Machine-learning estimates, not calculations

| formula | theory | remark | ideal work of separation [J/m2] |
|---|---|---|---|
| Co2B (101)/TlBiS2 (10-14) junction | ML-estimated r2SCAN+rVV10 | this method failed a lab check: work of separation | 1.88 |
| SrGa4 (103)/hexagonal C (0001) junction | ML-estimated r2SCAN+rVV10 | - | 0.29 |
| FePd (101)/NaN3 (11-20) junction | ML-estimated r2SCAN+rVV10 | this method failed a lab check: work of separation | 0.64 |
| TiRu (110)/Co2MnSn (111) junction | ML-estimated r2SCAN+rVV10 | - | 4.49 |
| Pnnm In4Se3(010) on F-43m GaAs(100) | ML-estimated r2SCAN+rVV10 | - | 0.5 |
| Ti3O (0001)/AlPO4 (0001) junction | ML-estimated r2SCAN+rVV10 | this method failed a lab check: work of separation | 2.7 |
| Ta2Si (112)/Ni (111) junction | ML-estimated r2SCAN+rVV10 | - | 4.7 |
| CaMg2N2 (0001)/BaSnO3 (100) junction | ML-estimated r2SCAN+rVV10 | - | 2.02 |
| Ru5Si3 (100)/KZnF3 (100) junction | ML-estimated r2SCAN+rVV10 | this method failed a lab check: work of separation | 1.02 |
| Sc-terminated ScB2 (11−21) with a CoAl (110) overlayer | ML-estimated r2SCAN+rVV10 | this method has passed no lab check, and failed one on pairs that react | 2.33 |
| Sr2Nb2O7 (010)/Sc2Te3 (001) junction | ML-estimated r2SCAN+rVV10 | - | 0.7 |
| Pmn21 Ag3PS4(010) on R-3m SnSb2Te4(0001) | ML-estimated r2SCAN+rVV10 | - | 0.28 |